Surrogate-model predictions

formula & method & remark & result \\
\hline
F-43m ScNiSb(100) on P212121 As2O5(100) & ML-estimated r2SCAN+rVV10 & - & ideal work of separation (W$_{sep}$) 2.6 J/m^2 \\
α2-Ti$_3$Al(0001) grown on antifluorite Na$_2$O(111) & ML-estimated r2SCAN+rVV10 & this method failed a lab check: work of separation & ideal work of separation (W$_{sep}$) 0.6 J/m^2 \\
Fd-3m Ge(110) on P-3m1 HfS2(0001) & ML-estimated r2SCAN+rVV10 & - & ideal work of separation (W$_{sep}$) 0.3 J/m^2 \\
rock salt-type TaN(001)–CuPd(110) interface & ML-estimated r2SCAN+rVV10 & this method has passed no lab check, and failed one on pairs that react & separation work 3 J/m^2 \\
Pm-3m LuMg(100) on P4/nmm ZrS(001) & ML-estimated r2SCAN+rVV10 & - & ideal work of separation (W$_{sep}$) 1.9 J/m^2 \\
Ni$_2$Si(101)–Cd(0001) interface & ML-estimated r2SCAN+rVV10 & this method has passed no lab check, and failed one on pairs that react & separation work 2 J/m^2 \\
bcc Cr(100) grown on cubic V$_3$Sb(110) & ML-estimated r2SCAN+rVV10 & - & ideal work of separation (W$_{sep}$) 4.2 J/m^2 \\
P21/m ZrTe3(10-1) on Pa-3 FeS2(100) & ML-estimated r2SCAN+rVV10 & this method failed a lab check: work of separation & ideal work of separation (W$_{sep}$) 0.9 J/m^2 \\
I4/mmm Gd2BiO2(001) on P-3m1 BaMg2As2(0001) & ML-estimated r2SCAN+rVV10 & this method failed a lab check: work of separation & ideal work of separation (W$_{sep}$) 1.2 J/m^2 \\
NaTl-type LiGa(111) grown on hexagonal Ru$_7$B$_3$(0001) & ML-estimated r2SCAN+rVV10 & - & ideal work of separation (W$_{sep}$) 3.3 J/m^2 \\
Pm-3m Ti3AlC(110) on P21/m TaSe3(001) & ML-estimated r2SCAN+rVV10 & - & ideal work of separation (W$_{sep}$) 3.5 J/m^2 \\
cubic SrMg(110) grown on B2 YAg(100) & ML-estimated r2SCAN+rVV10 & - & ideal work of separation (W$_{sep}$) 1.7 J/m^2 \\